Values estimated by a neural network for known or invented materials:

crystal	space group	theory	Poisson coefficient
ordered Hf2Al0.8In1.2CuAu3	I-42m	ML-r2SCAN meta-GGA	0.323
Pd4AgVAs	P4/mmm	ML-r2SCAN meta-GGA	0.350
ScPd5Zn2	I4/mmm	ML-r2SCAN meta-GGA	0.329
Hf2In3B2	P-6m2	ML-r2SCAN meta-GGA	0.243
Mn2Ge8S	P42/mnm	ML-r2SCAN meta-GGA	0.230
LaPtGa	P-62m	ML-r2SCAN meta-GGA	0.349
Hf3Rh4Zn	P4/mmm	ML-r2SCAN meta-GGA	0.411
MnW4B8	C2/m	ML-r2SCAN meta-GGA	0.228
CaAlSiPd	Amm2	ML-r2SCAN meta-GGA	0.265
Ca2Sc2CBi2	I4/mmm	ML-r2SCAN meta-GGA	0.212
BaIn2Si3O10	P21/m	ML-r2SCAN meta-GGA	0.306
CaGd2ScIn4	P2/m	ML-r2SCAN meta-GGA	0.310
MnNi3B3F24	P1	ML-r2SCAN+U	0.234
Bi2RuMnO6	R3	ML-r2SCAN+U	0.351
Gd2Np4Sn3O2	I4/mmm	ML-r2SCAN meta-GGA	0.265
Zr3MnMg3Sn2	P-62m	ML-r2SCAN meta-GGA	0.241